# Machine-learning estimates (not calculations)

- BaY2Ge3O10 in P2_1/m, no. 11, T/K = 300: ML-r²SCAN isotopically pure κph 2.76 W/(m K)
- KAuO2 in R-3c, no. 167, T/K = 300: ML-r²SCAN isotopically pure κph 7.2 W/(m K)
- amorphous Y0.7B0.3O1.5 on Si: ML-r2SCAN with hybrid band edges (remark: a learned potential made the glass; this method failed a lab check) conduction-band offset ΔEc (Y0.7B0.3O1.5 minus Si) 2.07 eV
- Ba3LaRhO6 in R-3c: ML-r²SCAN high-frequency dielectric constant ε∞ 4.78
- Na3Ta3SiO11 in Imm2, no. 44: ML-r2SCANh (remark: without LO-TO splitting) highest phonon wavenumber at q = 0 (without LO–TO splitting) 1056 cm-1
- NpCu2Si2Te2As3 in Imm2, no. 44, (112) face: ML-RPBE N adsorption energy (RPBE) 0.24 eV
- Sm2HfS5 in Pnma, Cl on S's site, in the growth that favours it most: ML-r2SCAN with HSE06 band edges (remark: further charges may be stable) ΔHf (EF = E_VBM + Eg/2) -0.36 eV
- gallium(010)/1L-TiS3 junction: ML-r2SCAN+rVV10 with HSE06 band edges (remark: this method failed a lab check) Schottky barrier to the conduction band 0.18 eV
- vanadium(110)–V-terminated aluminium diboride-structured vanadium diboride (0001) interface: ML-r2SCAN+rVV10 (remark: this method failed a lab check) work of separation 5.68 J/m²
- Cs2S in Pnma: ML-r2SCAN+rVV10 (remark: without LO-TO splitting) highest phonon wavenumber at q = 0 (without LO–TO splitting) 181 cm-1
- P63/mmc Tm(10-11) on F-43m GaAs(110): ML-r2SCAN+rVV10 (remark: this method failed a lab check) work of separation 2.52 J/m²
- amorphous germanium-antimony-selenium (27 at.% Ge, 16 at.% Sb and 57 at.% Se): an ML model of a learned potential mass density ρm 4.73 g cm⁻³
- Ag2GeS3 in P2_1/c, no. 14: ML-r²SCAN electron effective mass 0.236 m_e
- Ca3SeO6 in P21/c, Li on Ca's site: ML-HSE06 (remark: further charges may be stable) ε(+1/0) − Ev 0.60 eV
- CaY5Te6 in C2/m, no. 12: ML-r2SCAN+rVV10 predicted VBM–CBM gap 0.00 eV
- BaSnAs2 in I-42d, no. 122, (110) face: an ML model of the study of adsorption in HSE06 (starting from r2SCAN+rVV10's structures) HSE06 ΔE_ads(C) 4.06 eV
- lead(111)/1L-α-In2Se3 (octahedral indium down) junction: ML-r2SCAN+rVV10 with HSE06 band edges (remark: this method failed a lab check) Schottky barrier to the conduction band -0.53 eV
- Ta5CN4 in Amm2, no. 38: ML-r²SCAN ΔHf -1.14 eV atom⁻¹
- Cs6NbSb3 in P2_1/m, no. 11: ML-HSE06 with spin-orbit coupling where it matters, over all directions electron effective mass 1.31 m_e
- Rh5AgIn4 in P4/mmm, no. 123, (001) face: ML-r²SCAN work function φ 4.25 eV
- Pu2CuPdF12 in P-31c, no. 163: ML-r²SCAN electron effective mass 9.5 m_e
- hafnium silicate covered by MoTa, interfacial oxygen 2 nm⁻²: ML-r²SCAN (remark: a learned potential made the glass) unrelaxed Wad 1.86 J/m²
- P63/mmc MoS2(0001) on P42/n Nb3Si(110): ML-r2SCAN+rVV10 (remark: this method failed a lab check) work of separation 2.08 J/m²
- C6H6AgLiN4 in Cc: ML-HSE06 predicted VBM–CBM gap 4.69 eV
- RbSrPaSbF13 in P1: ML-r2SCAN+rVV10 incompressibility 27.3 GPa
- Ti2O3F2 in C2, no. 5: ML-r²SCAN electron effective mass 1.69 m_e
- SiO2/HfO2 (amorphous, oxide dipole layer with Nb/Te = 50/50): ML-r²SCAN (remark: a learned potential made the glass; this method failed a lab check; the HfO2 is largely crystalline) ΔVt -0.635 V
- ScPtSb(110) [F-43m] deposited on dysprosium oxytelluride (101) [I4/mmm]: ML-r2SCAN+rVV10 (remark: this method failed a lab check) work of separation 1.12 J/m²
- monolayer ZrNCl on Td-WTe2: ML-r2SCAN+rVV10 with HSE06 band edges (remark: this method failed a lab check) Schottky barrier to the conduction band 0.21 eV
- La2CdGa4 in P-4m2, no. 115: ML-r2SCAN+rVV10 shear modulus G 44.2 GPa
- a-Hf14.3Si10.3Ti8.7O66.7: ML-r2SCAN+rVV10 (remark: a learned potential made the glass) material density 5.71 g cm⁻³
- alumina covered by V3Ti: ML-r²SCAN (remark: a learned potential made the glass; this method failed a lab check) effective work function 3.76 eV